Estimates, from a fitted model

Columns: ML-estimated thermal expansion coefficient [10⁻⁶ K⁻¹]; ML-estimated Debye temperature [K]; ML-estimated thermal conductivity [W/(m K)]
HfNS is 7.4 370 8.1
LaTeN2F (Cmcm) is 16 260 2.43
FeH2O4Si2 is 11 420 3.86
Ba2Sr4Nb2Te11 (barium strontium niobium telluride) is 18 160 0.52
Mo0.75Ta0.25 intermetallic is 5.7 400 120
K0.08Rb0.92I (potassium rubidium iodide) is 42 110 1.34
O4PZn2 is 6.7 370 3.16
ErCsSb (erbium cesium antimonide) is 22 140 1.82
Hf0.36Ti0.64O is 9 520 5.4
Nb0.46Mo0.54 is 6.6 370 127
Rb0.01Li0.99F (rubidium lithium fluoride) (Fm-3m, #225) is 35 680 10.5
Pr0.15Sm0.85AlO3 (praseodymium samarium aluminum oxide) is 9 590 4.55
Hf0.3Zr0.7B2 is 6.0 830 105
Na0.98Fe0.08Co0.92O2 (R-3m) is 11 580 9.1
P2S5 is 20 210 3.58
MnNiO4Si is 9 570 3.51